Estimates, from a fitted model

# ML-estimated band gap [eV]; ML-estimated Debye temperature Θ_D [kelvin]; ML-estimated heat conductivity [W/mK]; ML-estimated highest Raman-active frequency [cm⁻¹]; ML-estimated temperature of fusion [K]
K4MgGe2Se6 | 2.48, 190, 0.68, 330, 982
AgFeOTe | 0.39, 190, 8.3, 510, 1112
Pt2Dy2O7 | 2.02, 400, 5.9, 680, 2047
Ag3Ce2KTe5 | 1.06, 160, 0.65, 170, 1241
CuAlC | 1.41, 540, 13.3, 700, 1538
Na2Si2Hg3Se8 | 2.27, 160, 0.489, 460, 868
Mn13P7Se16O15 | 2.86, 260, 2.39, 870, 1179
NdTlLi2Cl6 | 4.73, 200, 0.53, 290, 739
SrLu2Te4 | 1.54, 180, 1.22, 160, 1698
CTeO | 3.75, 140, 4.22, 2000, 384
Sn0.18Ca0.82Se | 2.21, 280, 1.50, 200, 1759
W2YRbO8 | 4.26, 320, 2.81, 920, 1593
Na1.23K1.77MoClO4 | 4.49, 280, 1.49, 910, 1022
P21/c Ca3Co3Sb4Te16 | 0.40, 180, 0.77, 230, 967
CsSn0.1Ge0.9Br3 | 2.36, 140, 0.430, 200, 691
ScEuNaS3 | 2.07, 310, 1.79, 320, 1651
Mg3Ca3As4O16 | 5.35, 480, 2.72, 940, 1593
Li1.94Na0.06Cd3Se4O12 | 4.83, 280, 1.40, 840, 950
HgLu2Se2O6 | 3.60, 250, 1.55, 770, 1340
Mn0.98Li0.02Te | 1.57, 190, 2.26, 190, 1348
Al5SnPb4S12 | 2.31, 220, 0.76, 510, 1178
P-6 Cd7H11.92F0.08Cl2 | 3.39, 210, 1.25, 1800, 509
Cr0.05Sc0.95NbO4 | 4.20, 550, 3.65, 850, 2117
MnO3V0.9P0.1 | 1.25, 520, 2.81, 770, 1578